Machine-learning estimates, not calculations

formula, system, theory, rate-limiting migration barrier [eV]
Ir, "Pt_Ir–V_Ir pair, fcc", ML-predicted r2SCAN, 2.54